However they are worded, all statements below give machine-learned estimates of the named method's results, not calculations or measurements. Some random noise has been added.

Method: ML-HSE06; property: sequential binding energy (energy with which the preformed neutral cluster holds one further neutral interstitial); structure: a cluster of one Si substituted next to a vacancy in Ge with the H_i defect attached; value: 2.4 eV.
The neutral-pair binding energy (positive when the pair is more stable than its separate neutral parts) that ML-HSE06 assigns to the nearest-neighbour configuration of substitutional N on the Ge site and Co substituting for Ge in germanium is 1.7 eV.
Density functional theory with ML-HSE06 puts the defect-pair binding energy for a complex of the Sb-on-Ge substitution and a single Ru atom replacing Si at nearest-neighbour separation in SiGe, ordered as zinc blende (the real alloy is random) (remark: all defects neutral) at 1.68 eV.
The value we adopt for the ML-HSE06 defect-pair binding energy (all species neutral, positive for attraction) of Be on the Ge sublattice and the Ag_Ge substitutional defect side by side in Ge is 0.6 eV.
ML-HSE06 cumulative binding energy for a complex of one vacancy and two Al and two Zn on adjoining lattice sites in silicon (remark: all defects neutral): 5.67 eV.
